These calculated values have been blurred a little, so none is exact

1. baddeleyite-type hafnia, Hf-site Al next to O-site F (Al(Hf)–F(O)): approximate hybrid DFT (HSE06) (remark: the host may rearrange around Al_Hf–F_O(+2)) transition level above valence band (+2/+1) 0.23 eV
2. zinc blende silicon carbide, Si-site Al (Al(Si)): approximate hybrid DFT (HSE06) (remark: Al_Si(0) may not be converged) transition level above valence band (0/-1) -0.02 eV